Neural-network predictions for real and hypothetical materials.

[ML-r2SCAN meta-GGA] Hf2ZnSrO6 in Imm2, orthorhombic: formation energy with spin-orbit coupling = -3.24 eV/atom